Surrogate-model predictions for known or invented materials (not simulated directly).

Compound; Theory; Remark; Estimated Tauc gap [eV]
glassy 63.1HfO2-19.3ZrO2-7Al2O3-10.7GeO2 (mol%); ML-r²SCAN with HSE06's shift; "a learned potential made the glass; this method failed a lab check"; 5.34
glassy In7S57Te36; ML-r²SCAN with HSE06's shift; "a learned potential made the glass; this method failed a lab check"; 0.81
amorphous Ga69Si24Lu7 oxide; ML-r²SCAN with HSE06's shift; "a learned potential made the glass; this method failed a lab check"; 4.05
glassy 83ZrO2-17MgO (mol%); ML-r²SCAN with HSE06's shift; "a learned potential made the glass; this method failed a lab check"; 5.17